Formula; Symmetry; Functional; Cohesive energy [eV/atom]
C15H5BBr2I4F2N2O; P-1; ML-r²SCAN+rVV10; 5.11
VTaSrO6; P2_12_12; ML-r2SCAN meta-GGA; 6.51
Au2CaO4; I4_1/a; ML-r2SCAN meta-GGA; 4.18
Pa2BeB10; P4/mmm; ML-r2SCAN meta-GGA; 6.54